formula; space group; case; functional; remark; result
Sr2YGaO5; Imma; -; ML-r2SCAN meta-GGA; without LO-TO splitting; highest optical phonon frequency at Γ 759 cm^-1
GdTi16Al3Pd; Imma; -; ML-r2SCAN meta-GGA; -; shear modulus 54 GPa
Pr3NdSi3GeO14; C2/m; -; ML-r2SCAN meta-GGA; without LO-TO splitting; highest optical phonon frequency at Γ 1030 cm^-1
Sr2YCoO5; P21; single Co ↔ Sr site swap, charge: 0; ML-r2SCAN meta-GGA; -; total energy change on exchanging the positions of two nearby atoms 2.74 eV
monolayer SnO on graphite; -; -; ML-r2SCAN+rVV10; -; unrelaxed work of separation W_sep 0.22 J m-2
Zn; Im-3m; dilute S solute; ML-r2SCAN meta-GGA; -; impurity solution energy relative to its pure element 0.68 eV
hexagonal AuSn(10-11) on cubic ZnTe(100); -; -; ML-r2SCAN+rVV10; this method failed a lab check; work of interfacial separation 0.86 J m-2
La2NdSmTa4O16(11-20); R3m; -; ML-r2SCAN meta-GGA; 4f levels left out; E_vac − E_VBM 6.44 eV
Sr0.5Ca0.5Zr0.75Hf0.25O3/LaAlxSc1−xO3 (x = 0.5) heterojunction, coherently strained to (001)-oriented Ba0.5Pb0.5TiO3; -; -; an ML model of a dielectric-dependent hybrid+SOC; this method failed a lab check; band offset CBM(LaAl0.5Sc0.5O3) − CBM(Sr0.5Ca0.5Zr0.75Hf0.25O3) 0.74 eV
Hf4Co12Re3B2CN2; P-3; -; ML-r2SCAN meta-GGA; -; plasma frequency 1.72 eV
PdH/c-BN(110) interface; -; -; ML-r2SCAN with HSE06 band edges; this method failed a lab check; n-type barrier height 3.17 eV
Li3Ca4Mg3Si3SnN11; C2/m; -; ML-r2SCAN+rVV10; -; predicted electronic band gap 3.11 eV
BiAlO3/LaScO3 on YInO3(001); -; -; an ML model of a dielectric-dependent hybrid+SOC; this method failed a lab check; band offset VBM(BiAlO3) − VBM(LaScO3) 0.66 eV
CaAu5 on Ga2AsP(110); -; -; ML-r2SCAN with HSE06 band edges; this method failed a lab check; n-type barrier height 1.17 eV
Cu4Pd7PtO12; C2/c; -; ML-r2SCAN meta-GGA; -; shear modulus 43.5 GPa
Mn2Al2Ga4Ni; Amm2; -; ML-r2SCAN meta-GGA; -; resistivity ρ at 300 K 44.4 uOhm cm
Mo3S4/InGaAs2(110) interface; -; -; ML-r2SCAN meta-GGA; -; interfacial energy σ 0.63 J m-2
Ca2YMoO6; C2/m; -; ML-r2SCAN+U; -; shear modulus 68 GPa
Ca3O4; P21/c; -; ML-HSEsol; -; predicted electronic band gap 5.20 eV
SrSnxTi1−xO3 (x = 0.5)/NaTaxSb1−xO3 (x = 0.5) heterojunction, coherently strained to (001)-oriented NaNbO3; -; -; an ML model of a dielectric-dependent hybrid+SOC; this method failed a lab check; band offset CBM(NaTa0.5Sb0.5O3) − CBM(SrSn0.5Ti0.5O3) -0.28 eV
orthorhombic GeSe(100) grown on rhombohedral GaBO3(10-14); -; -; ML-r2SCAN+rVV10 with HSE06 band edges; -; band offset VBM(GeSe) − VBM(GaBO3) 4.23 eV
La6Ir3Ag; P21/m; -; ML-HSE06 hybrid DFT; -; predicted electronic band gap 0.00 eV
HfTa4Mo5; P4/mmm; -; ML-r2SCAN meta-GGA; -; plasma frequency 6.90 eV
Y2MgRhC; P4/mmm; -; ML-r2SCAN meta-GGA; -; B0 97 GPa